These calculated values have been blurred a little, so none is exact

At the approximate HSE06 level, boron on the silicon site in orthorhombic Si2N2O shows a transition level for +1/0 relative to the VBM of -0.1 eV.
At the approximate HSE06 level, interstitial H and the Ga_Ti substitutional defect side by side in rutile (TiO2) (remark: sensitive to the host's soft mode) shows a 0/-1 ionization level above the VBM of 3.11 eV.
According to approximate HSE06, a nearest-neighbor pair of a C_S substitution and C at a S site in 2H-MoS2 has a transition level above valence band (0/-1) of -0.07 eV.
At the approximate HSE06 level, the 1NN complex of the O vacancy with the Si_Al substitutional defect in θ-Al2O3 shows a transition level above valence band (0/-1) of 6.46 eV.
At the approximate HSE06 level, a nearest-neighbor pair of the Al vacancy and a Zn atom occupying an Al site in wurtzite AlN in P63mc (remark: Zn_Al–v_Al(+1) can rearrange into a lower defect; Zn_Al–v_Al can rearrange into a lower defect) shows a transition level above valence band (+1/0) of 0.26 eV.
At the approximate HSE06 level, Fe on Ga's site next to In on Ga's site in β-Ga2O3 shows a location of ε(0/-1) above the valence band edge of 4.08 eV.
According to approximate HSE06, Nb on Sn's site next to Sb on Sn's site in rutile SnO2 (remark: at or just beyond a band edge in HSE06) has a thermodynamic +1/0 level above the valence band of 3.16 eV.
At the approximate HSE06 level, a B_Ga substitution next to a Ga atom occupying an As site in zinc-blende GaAs (remark: B_Ga–Ga_As can rearrange into a lower defect; at or just beyond a band edge in HSE06) shows a (+2/+1) level measured from the valence band maximum of 0.08 eV.
According to approximate HSE06, the Al_Hf-La_Hf complex in Hf0.5Zr0.5O2 in hafnia's polar orthorhombic form, with Hf and Zr in alternate (001) planes (remark: the host may rearrange around Al_Hf–La_Hf(+2); the host may rearrange around Al_Hf–La_Hf(+1)) has a +2/+1 ionization level above the VBM of 0.44 eV.
At the approximate HSE06 level, Mo on In's site next to Sn on In's site in bixbyite In2O3 (remark: at or just beyond a band edge in HSE06) shows a +2/+1 thermodynamic level (from VBM) of 3.11 eV.
According to approximate HSE06, a nearest-neighbor pair of silicon in place of one zirconium atom and scandium in place of one zirconium atom in monoclinic ZrO2 (remark: some electrons of Sc_Zr–Si_Zr(-2) may be the host's own; some electrons of Sc_Zr–Si_Zr(-3) may be the host's own) has a transition level above valence band (-2/-3) of 4.6 eV.
According to approximate HSE06, the Zn_Ga-V_Ga complex in In0.5Ga0.5As, with In and Ga in alternate (001) planes (the real alloy is mostly random) (remark: Zn_Ga–v_Ga(-1) can rearrange into a lower defect; Zn_Ga–v_Ga(-2) is lower with its parts further apart; the host may rearrange around Zn_Ga–v_Ga(-2); Zn_Ga–v_Ga can rearrange into a lower defect) has an energy of the -1/-2 transition above the valence band top of 0.18 eV.
According to approximate HSE06, Ge on Si's site next to N on O's site in α-quartz SiO2 has a transition level for +1/0 relative to the VBM of 1.24 eV.
At the approximate HSE06 level, a complex of a Cl_C substitution and a Sc_Si substitution in 4H-SiC shows a ε(+2/+1) referenced to the valence band edge of 1.69 eV.
According to approximate HSE06, the C_B-N_B pair in bulk hexagonal BN (remark: some electrons of C_B–N_B(-2) may be the host's own) has a transition level above valence band (-1/-2) of 4.55 eV.
At the approximate HSE06 level, one Na atom in place of a host Zn atom adjacent to substitutional N on the O site in wurtzite ZnO shows a +2/-1 charge-state transition energy above the VBM of 1.22 eV.
At the approximate HSE06 level, a complex of Cd on the Ga site and a Ga vacancy in zinc-blende GaP (remark: Cd_Ga–v_Ga can rearrange into a lower defect) shows a -2/-3 charge-state transition energy above the VBM of 1.29 eV.
At the approximate HSE06 level, B on Mg's site next to Ti on Mg's site in rock-salt MgO (remark: B_Mg–Ti_Mg(-2) has rearranged away from the named sites; the host may rearrange around B_Mg–Ti_Mg(-2); some electrons of B_Mg–Ti_Mg(-2) may be the host's own; B_Mg–Ti_Mg(-3) can rearrange into a lower defect; B_Mg–Ti_Mg(-3) has rearranged away from the named sites; the host may rearrange around B_Mg–Ti_Mg(-3); some electrons of B_Mg–Ti_Mg(-3) may be the host's own; B_Mg–Ti_Mg can rearrange into a lower defect) shows a ε(-2/-3) referenced to the valence band edge of 6.2 eV.
According to approximate HSE06, Al on C's site next to Be on C's site in C in Fd-3m has a 0/-1 charge-state transition energy above the VBM of 1.8 eV.
According to approximate HSE06, a nearest-neighbor pair of a Hf vacancy and Ti in place of one Hf atom in monoclinic HfO2 (remark: the host may rearrange around Ti_Hf–v_Hf(-1); the host may rearrange around Ti_Hf–v_Hf(-2); Ti_Hf–v_Hf can rearrange into a lower defect) has a thermodynamic charge transition level (-1/-2) from the valence band of 2.07 eV.
At the approximate HSE06 level, Fe on the Ga sublattice in the first coordination shell of C substituting for N in wurtzite GaN (remark: C_N–Fe_Ga(+3) has rearranged away from the named sites) shows a +3/0 level, VBM-referenced of 0.86 eV.
At the approximate HSE06 level, the first-neighbour pair formed by a single Y atom replacing La and substitutional Sr on the La site in hexagonal La2O3 in P-3m1 (remark: the host may rearrange around Sr_La–Y_La(+1)) shows a E(+1/0) − E_VBM of 0.26 eV.
According to approximate HSE06, the Si_As-V_B pair in zinc-blende BAs (remark: at or just beyond a band edge in HSE06) has a transition level above valence band (+1/0) of 0.22 eV.
At the approximate HSE06 level, the 1NN complex of the B-on-Si substitution with a single H interstitial in HfSiO4 in I41/amd shows a transition level above valence band (0/-2) of 6.23 eV.
According to approximate HSE06, substitutional F on the O sublattice paired with the La vacancy in rhombohedral LaAlO3 in R-3c has a thermodynamic +2/+1 level above the valence band of -0.13 eV.
At the approximate HSE06 level, interstitial O in beta-Si3N4 in P63/m (remark: the host may rearrange around O_i(-2)) shows a (0/-2) level measured from the valence band maximum of 2.23 eV.
According to approximate HSE06, a N atom occupying a Se site next to a N atom occupying a Se site in zinc-blende ZnSe (remark: the host may rearrange around N_Se–N_Se(+2)) has a +3/+2 level, VBM-referenced of 0.4 eV.
At the approximate HSE06 level, the first-neighbour pair formed by a single Si atom replacing Y and a single Si atom replacing Y in cubic Y2O3 (remark: the host may rearrange around Si_Y–Si_Y(0)) shows a transition level above valence band (+2/0) of 4.28 eV.
According to approximate HSE06, one In atom in place of a host Si atom in the first coordination shell of the C_i defect in silicon has a 0/-1 ionization level above the VBM of 0.4 eV.
At the approximate HSE06 level, N substituting for O with the Y-on-Ge substitution as its nearest neighbour in quartz-type GeO2 (remark: N_O–Y_Ge can rearrange into a lower defect; the host may rearrange around N_O–Y_Ge(+1); the host may rearrange around N_O–Y_Ge(+2)) shows a +2/+1 thermodynamic level (from VBM) of 1.81 eV.
At the approximate HSE06 level, W substituting for In next to interstitial O in crystalline InGaZnO4, with Ga and Zn ordered in rows shows a +3/+1 charge-state transition energy above the VBM of 1.03 eV.
At the approximate HSE06 level, a vacancy of Cd next to a vacancy of Te in cubic CdTe shows a (+2/0) level measured from the valence band maximum of -0.05 eV.